Estimates, from a fitted model

# ML-estimated bandgap [eV]; ML-estimated thermal conductivity κ [W/(cm K)]; ML-estimated bulk modulus [gigapascals]; ML-estimated enthalpy of formation [eV per atom]; ML-estimated static dielectric constant ε_s
Li<sub>9</sub>ZnCd<sub>3</sub>P<sub>3</sub>Se<sub>16</sub> | 2.36 0.013 38.5 -0.85 8.7
Sr2BeSbP | 1.14 0.018 47.0 -0.94 15.2
NdBiFe2O6 | 1.87 0.028 147 -2.16 39.6
CsLa<sub>2</sub>Br<sub>7</sub> (Pnma, No. 62) | 5.37 0.0050 19.8 -2.32 9.5
Ba0.96Ca0.04Y2NiO5 | 2.31 0.026 132 -3.10 21.0
Fe(BrO<sub>3</sub>)<sub>3</sub> | 2.47 0.025 33.0 -0.25 8.7
Li<sub>2</sub>Sc<sub>2</sub>Tl<sub>2</sub>As<sub>4</sub>O<sub>15</sub> | 4.20 0.015 55 -2.07 14.0
KNdGeS4 | 3.16 0.012 26.6 -1.48 11.4